Machine-learning estimates, not calculations

surrogate r²SCAN+rVV10 predicts that InTaO4(11-1) with a Ti9Se2(010) overlayer (remark: this method failed a lab check: work of separation) has a work of separation of 2.17 J/m².

surrogate r²SCAN+rVV10 gives a Ti(0001) coating on YTaO4(010) (remark: this method failed a lab check: a work of adhesion's change between two substrates) a work of separation of 2.18 J/m².

surrogate r²SCAN+rVV10 predicts that tetragonal MoO2(001) with a Pd(111) overlayer has a work of separation of 2.13 J/m².

surrogate r²SCAN+rVV10 predicts that SrSnO3(001) with an YPd3(110) overlayer (remark: this method failed a lab check: work of separation) has a work of separation of 2.4 J/m².

surrogate r²SCAN+rVV10 gives P63/mmc WS2(0001) on R-3c TeO3(0001) a work of separation of 0.85 J/m².

surrogate r²SCAN+rVV10 gives P4/mmm TiAl(001) on Fm-3m Pt(111) a work of separation of 6.29 J/m².

surrogate r²SCAN+rVV10 predicts that BaF2(110) with a hexagonal Co(0001) overlayer (remark: this method failed a lab check: work of separation) has a work of separation of 0.42 J/m².

surrogate r²SCAN+rVV10 predicts that Al(100) with a CoGa(111) overlayer has a work of separation of 4.07 J/m².

surrogate r²SCAN+rVV10 gives LiZn(110) with a V3Sn(110) overlayer a work of separation of 2.94 J/m².

surrogate r²SCAN+rVV10 gives CdCN2(01-12) with a MoP(10-11) overlayer (remark: this method failed a lab check: work of separation) a work of separation of 1.36 J/m².

surrogate r²SCAN+rVV10 predicts that MgWO4(010) with a trigonal GeO2(10-11) overlayer has a work of separation of 0.8 J/m².

surrogate r²SCAN+rVV10 predicts that K2Te(111) with a Ti3InN(111) overlayer (remark: this method failed a lab check: work of separation) has a work of separation of 0.8 J/m².

surrogate r²SCAN+rVV10 gives AlB2(0001) with a ScAl3(100) overlayer a work of separation of 2.98 J/m².

surrogate r²SCAN+rVV10 gives a Zr(0001) coating on NaTaO3(010) (remark: this method failed a lab check: a work of adhesion's change between two substrates) a work of separation of 1.39 J/m².

surrogate r²SCAN+rVV10 predicts that Gd3NbO7(010) with a fcc Co(100) overlayer (remark: this method failed a lab check: work of separation) has a work of separation of 1.08 J/m².

surrogate r²SCAN+rVV10 gives P4/mbm Hf3Ge2(111) on Pm-3m LuMg(100) a work of separation of 2.95 J/m².

surrogate r²SCAN+rVV10 gives Hf(0001) on Si-ended V3Si(111) (A15 structure) (remark: this method has passed no lab check, and failed one on pairs that react) a work of separation of 4.02 J/m².

surrogate r²SCAN+rVV10 gives ZrRu(100) with a MgAu(111) overlayer a work of separation of 2.96 J/m².

surrogate r²SCAN+rVV10 gives Ir(001) on Nb2C(01−12) (anti-CdI2 structure) (remark: this method has passed no lab check, and failed one on pairs that react) a work of separation of 4.98 J/m².

surrogate r²SCAN+rVV10 gives Bi2Se3(0001) with a cubic LaAlO3(110) overlayer a work of separation of 0.32 J/m².

surrogate r²SCAN+rVV10 gives Cu3VS4(100) with a TiSi2(010) [Cmcm] overlayer (remark: this method failed a lab check: work of separation) a work of separation of 1.55 J/m².

surrogate r²SCAN+rVV10 predicts that I4/mmm WSi2(001) on Pm-3m ThRh3(100) has a work of separation of 5.61 J/m².

surrogate r²SCAN+rVV10 gives HoTl(111) with a ZrSiSe(001) overlayer a work of separation of 1.17 J/m².

surrogate r²SCAN+rVV10 predicts that CdAs2O6(10-10) with a ThGe(100) overlayer (remark: this method failed a lab check: work of separation) has a work of separation of 3.54 J/m².